Values estimated by a neural network for real and hypothetical materials:

Crystal & Symmetry & System & Theory & Remark & Result \\
\hline
monoclinic AgCoF6Zn & C2/c, monoclinic & - & ML-r2SCAN+U & - & elastic constant C$_{44}$ 16.4 GPa \\
Na$_{3}$FeN$_{2}$ & Ia-3, No. 206 & - & ML-r2SCAN & - & E(lowest non-FM order) − E(FM) -370 meV per magnetic atom \\
Ba$_{2}$VN$_{3}$ & Cmce, No. 64 & N self-interstitial ($\mathrm{N_{i}}$) & ML-HSE06 & further charges may be stable & (+1/0) defect level below the bottom of the conduction band 1.73 eV \\
La$_{4}$Ni$_{3}$Pt & Pmm2, No. 25 & - & ML-r2SCAN & - & absorptive part of the interband relative permittivity at 1.5 eV 23.4 \\
interface between Pt$_{3}$Sn(111) and ZrO$_{2}$(100) (polar orthorhombic hafnia type) & - & - & ML-r2SCAN+rVV10 & - & equilibrium interfacial distance d$_{0}$ 1.99 Å \\
MgPtPa$_{2}$ & Cmcm, No. 63 & - & ML-r2SCAN & - & reflectivity (650 nm) 63.6 % \\
orthorhombic CoGe$_{2}$(201) with a β′-TaRu(101) overlayer & - & - & ML-r2SCAN+rVV10 & - & ΔΦ (TaRu relative to CoGe$_{2}$) -0.09 eV \\
NiFe$_{2}$Cl$_{6}$ & I-42d, No. 122 & - & ML-r2SCAN+U+rVV10 shifted to the HSE06 gap & - & refractive-index anisotropy at 589 nm 0.041 \\